Estimated by a model fitted to DFT

ML-estimated r2SCAN+rVV10 gives tetragonal YSi<sub>2</sub>(101) on a TaP(101) substrate a work of separation of 2.7 J/m².
ML-estimated r2SCAN+rVV10 predicts that IrO<sub>2</sub>(110) on a Mo<sub>2</sub>B(101) substrate has a work of separation of 3.9 J/m².
ML-estimated r2SCAN+rVV10 predicts that RuAl(111) on a WSe<sub>2</sub>(0001) substrate (remark: this method failed a lab check: work of separation) has a work of separation of 1.2 J/m².
ML-estimated r2SCAN+rVV10 predicts that TiRu(110) on an AgGaS<sub>2</sub>(101) substrate (remark: this method failed a lab check: work of separation) has a work of separation of 2.5 J/m².
ML-estimated r2SCAN+rVV10 gives ZrTe<sub>5</sub>(010) on a Bi<sub>4</sub>O<sub>7</sub>(010) substrate (remark: this method failed a lab check: work of separation) a work of separation of 0.2 J/m².
ML-estimated r2SCAN+rVV10 gives ZrB<sub>12</sub>(110) on an OsAl<sub>2</sub>(101) substrate (remark: this method failed a lab check: work of separation) a work of separation of 3.7 J/m².
ML-estimated r2SCAN+rVV10 predicts that Fm-3m Rb2S(110) on Pnma GdAlO3(001) has a work of separation of 0.8 J/m².
ML-estimated r2SCAN+rVV10 predicts that P-3m1 ZrTe2(0001) on Pnma BiF3(101) (remark: this method failed a lab check: work of separation) has a work of separation of 0.2 J/m².